AsOBr (space group Pna21) | ML-r2SCAN+rVV10 | hole DOS mass m_dh 3.2 m_0
Cs2UNpSe6 (space group #12) | ML-r2SCAN+rVV10 | hole DOS mass m_dh 2.1 m_0
C14H28Eu2N4O24 (space group #2) | ML-r2SCAN+rVV10 | hole DOS mass m_dh 10 m_0
La6TeO12 (space group #148) | ML-DFT-r2SCAN | hole DOS mass m_dh 11 m_0
K2CuF4 (space group #12) | ML-DFT-r2SCAN | hole DOS mass m_dh 11 m_0
KNpSe2 (space group #2) | ML-r2SCAN+rVV10 | hole DOS mass m_dh 1.9 m_0
Ba2NdInO5 (space group Cmc21) | ML-DFT-r2SCAN | hole DOS mass m_dh 6 m_0
Au9O22 (space group #26) | ML-r2SCAN+U | hole DOS mass m_dh 6 m_0
Y11OsF36 (space group P1) | ML-DFT-r2SCAN | hole DOS mass m_dh 17 m_0
AgRhF7 (space group #62) | ML-DFT-r2SCAN | hole DOS mass m_dh 9 m_0
NbW2O6 (space group #102) | ML-r2SCAN+U | hole DOS mass m_dh 5 m_0
YPO4 (space group #15) | ML-DFT-r2SCAN | hole DOS mass m_dh 4 m_0
SrTaMoO6 (space group #1) | ML-r2SCAN+U | hole DOS mass m_dh 12 m_0
NaTlCeF6 (space group #163) | ML-DFT-r2SCAN | hole DOS mass m_dh 2.6 m_0
Tl2CaBr3F (space group Amm2) | ML-r2SCAN+rVV10 | hole DOS mass m_dh 1.7 m_0
NaTlInMoF6 (space group #225) | ML-r2SCAN+U | hole DOS mass m_dh 13 m_0